Estimates for ideal, clean interfaces

orthorhombic Pd₇Se₄(010) with a hexagonal Ru(101̄0) overlayer by ML-r2SCAN+rVV10 → ideal work of separation (W_sep) 3.27 J m-2
monoclinic Ba₂ZnO₃(001) with a CsCl-type TbMg(110) overlayer by ML-r2SCAN+rVV10 (remark: this method failed a lab check: work of separation) → ideal work of separation (W_sep) 1.17 J m-2
cubic GaAs(110) with a tetragonal NbRu(111) overlayer by ML-r2SCAN+rVV10 (remark: this method failed a lab check: work of separation) → ideal work of separation (W_sep) 2.76 J m-2
F-43m BN(100) on Fd-3m MgAl2O4(100) by ML-r2SCAN+rVV10 → ideal work of separation (W_sep) 3.21 J m-2
trigonal Er₂O₂Se(011̄1) with a Co2Si-type Ni₂Ge(001) overlayer by ML-r2SCAN+rVV10 (remark: this method failed a lab check: work of separation) → ideal work of separation (W_sep) 1.5 J m-2
Nowotny–Juza LiZnN(100) with a cubic SiC₂N₄(100) overlayer by ML-r2SCAN+rVV10 → ideal work of separation (W_sep) 1.1 J m-2
rhombohedral CaCN₂(011̄2) with a tetragonal CdZnTe₂(112) [zincblende (110)] overlayer by ML-r2SCAN+rVV10 → ideal work of separation (W_sep) 0.36 J m-2
cubic TiIr₃(111) with a full-Heusler Co₂FeAl(111) overlayer by ML-r2SCAN+rVV10 → ideal work of separation (W_sep) 4.12 J m-2
B35 CoSn(0001) with a body-centered cubic Mo(110) overlayer by ML-r2SCAN+rVV10 → ideal work of separation (W_sep) 4.85 J m-2
monoclinic ZrSe₃(001) with a layered perovskite Ca₃Ti₂O₇(100) overlayer by ML-r2SCAN+rVV10 → ideal work of separation (W_sep) 0.43 J m-2
rhombohedral SrSn₂As₂(0001) with a trigonal Ta₂C(011̄1) overlayer by ML-r2SCAN+rVV10 → ideal work of separation (W_sep) 1.32 J m-2
Cmcm TiSi2(021) on P6/mmm YB2(11-20) by ML-r2SCAN+rVV10 → ideal work of separation (W_sep) 2.37 J m-2
Pnma Ni2Ge(001) on R-3m RbNdS2(10-14) by ML-r2SCAN+rVV10 (remark: this method failed a lab check: work of separation) → ideal work of separation (W_sep) 1.19 J m-2
pyrochlore Bi₂Ir₂O₇(111) with a hexagonal Tc(0001) overlayer by ML-r2SCAN+rVV10 → ideal work of separation (W_sep) 3.48 J m-2
P-3m1 Sb2Te(0001) on Pm-3m Fe4N(100) by ML-r2SCAN+rVV10 → ideal work of separation (W_sep) 2.04 J m-2
Pm-3m TlBr(100) on Pnma CaZrO3(010) by ML-r2SCAN+rVV10 → ideal work of separation (W_sep) 0.6 J m-2
Pm-3m LuMg(110) on Fdd2 Y3Ge5(010) by ML-r2SCAN+rVV10 → ideal work of separation (W_sep) 2.09 J m-2
tetragonal CdZnTe₂(100) [zincblende (110)] with a tetragonal Sn(101) overlayer by ML-r2SCAN+rVV10 (remark: this method failed a lab check: work of separation) → ideal work of separation (W_sep) 0.55 J m-2
A15 Cr₃Si(100) with a cubic ScPt₃(100) overlayer by ML-r2SCAN+rVV10 → ideal work of separation (W_sep) 4.47 J m-2
Fm-3m Ni(100) on Fd-3m Bi2Ir2O7(100) by ML-r2SCAN+rVV10 → ideal work of separation (W_sep) 2.02 J m-2
Im-3m W(100) on P63/m PrBr3(11-20) by ML-r2SCAN+rVV10 (remark: this method failed a lab check: work of separation) → ideal work of separation (W_sep) 0.84 J m-2
Sc(0001) deposited on TiN(110) by ML-r2SCAN+rVV10 (remark: this method has passed no lab check, and failed one on pairs that react) → separation work 4.05 J m-2
P63/mmc Ti(10-11) on P4/mmm MnPd(001) by ML-r2SCAN+rVV10 → ideal work of separation (W_sep) 4.46 J m-2
Pnma SrNbO3(100) on Fm-3m Co2FeAl(110) by ML-r2SCAN+rVV10 → ideal work of separation (W_sep) 2.78 J m-2
Cu3Au(111) on LiCl(001) (rock salt structure) by ML-r2SCAN+rVV10 (remark: this method failed a lab check: a work of adhesion's change between two substrates) → separation work 0.38 J m-2
bct In(110) with a cubic TiRu(100) overlayer by ML-r2SCAN+rVV10 → ideal work of separation (W_sep) 3.53 J m-2
orthorhombic perovskite BaTiO₃(100) with a monoclinic As₂S₃(010) overlayer by ML-r2SCAN+rVV10 → ideal work of separation (W_sep) 0.46 J m-2
NaCl-type NdTe(100) with a hexagonal FeSn(101̄0) overlayer by ML-r2SCAN+rVV10 → ideal work of separation (W_sep) 1.54 J m-2
P2/c ScNbO4(010) on C2/m HgCdO2(11-1) by ML-r2SCAN+rVV10 → ideal work of separation (W_sep) 1.12 J m-2
Sr(111) deposited on NbN(001) by ML-r2SCAN+rVV10 (remark: this method has passed no lab check, and failed one on pairs that react) → separation work 1.19 J m-2
monoclinic InTaO₄(010) with an orthorhombic GeS(001) overlayer by ML-r2SCAN+rVV10 → ideal work of separation (W_sep) 0.48 J m-2
half-Heusler HoNiSb(110) with a cubic C(110) overlayer by ML-r2SCAN+rVV10 → ideal work of separation (W_sep) 3.06 J m-2